Predictions of a model fitted to DFT for real and hypothetical materials

We ran ML-r2SCAN on Gd2Sc3Ni4Ge6Ru2 (No. 8) and found that its R(633 nm) is 50.2 %. When CaY2Ga2Si7 (No. 166) is calculated with ML-r2SCAN, the R(633 nm) is 59.2 %. We ran ML-r2SCAN on CaRh3Si2 (P6mm) and found that its R(633 nm) is 60.8 %. When CaPdGa4 (Pmma) is calculated with ML-r2SCAN, the R(633 nm) is 65.1 %. We ran ML-r2SCAN on Ba5LaGa4 (P4/mmm) and found that its R(633 nm) is 61.9 %. We ran ML-r2SCAN on Ti8In8Ir7Ru (C2/m) and found that its R(633 nm) is 54.3 %. When ScZr2AgN (No. 123) is calculated with ML-r2SCAN, the R(633 nm) is 49.3 %. We ran ML-r2SCAN on Sr2V4Fe5Co (No. 123) and found that its R(633 nm) is 53.3 %. When Ca4Sc2Ge4Ir5Pd5 (No. 127) is calculated with ML-r2SCAN, the R(633 nm) is 51.7 %. We ran ML-r2SCAN on Sn3GaMg2 (No. 113) and found that its R(633 nm) is 72.3 %. We ran ML-r2SCAN on Nd2HfN3 (I4/mmm) and found that its R(633 nm) is 11.0 %. When Y8Ca3OSe4 (No. 127) is calculated with ML-r2SCAN, the R(633 nm) is 47.0 %. We ran ML-r²SCAN+rVV10 on BaIrAuSc2 (No. 11) and found that its R(633 nm) is 47.9 %. When CaRh3C (Pm-3m) is calculated with ML-r2SCAN, the R(633 nm) is 58.9 %. We ran ML-r2SCAN on Ca2CuSb2 (No. 12) and found that its R(633 nm) is 44.6 %. We ran ML-r2SCAN on Cr5Rh6Pt (Immm) and found that its R(633 nm) is 67.1 %. When Ti3Nb3Pb2 (No. 47) is calculated with ML-r2SCAN, the R(633 nm) is 56.6 %. When TiCu2Co9 (No. 123) is calculated with ML-r2SCAN, the R(633 nm) is 64.5 %. We ran ML-r2SCAN on Bi16Ir3Pt4Rh9 (Pm) and found that its R(633 nm) is 57.0 %. When La8PtIn2 (No. 12) is calculated with ML-r2SCAN, the R(633 nm) is 63.1 %. When Sc2Ir5Ti (No. 55) is calculated with ML-r2SCAN, the R(633 nm) is 54.1 %. We ran ML-r2SCAN on LaPd9In2 (No. 123) and found that its R(633 nm) is 58.3 %. We ran ML-r2SCAN on AcAg2Ge2 (I4/mmm) and found that its R(633 nm) is 47.0 %. When V4Ru4Rh5 (I4/m) is calculated with ML-r2SCAN, the R(633 nm) is 70.3 %. When HfCoPt2 (No. 139) is calculated with ML-r2SCAN, the R(633 nm) is 51.3 %. We ran ML-r2SCAN on V6PtGa5 (Cmmm) and found that its R(633 nm) is 52.5 %. When TiPt2Au2 (C2/m) is calculated with ML-r2SCAN, the R(633 nm) is 58.1 %. When SrRh2IrAl (No. 119) is calculated with ML-r2SCAN, the R(633 nm) is 56.0 %. When Y3Ru3Sn8 (Immm) is calculated with ML-r2SCAN, the R(633 nm) is 50.9 %. We ran ML-r²SCAN+rVV10 on Pt2GaAl (No. 4) and found that its R(633 nm) is 50.0 %. When LaCu7Zn5 (No. 44) is calculated with ML-r2SCAN, the R(633 nm) is 72.7 %. When La2Co2Hf (No. 71) is calculated with ML-r2SCAN, the R(633 nm) is 59.9 %.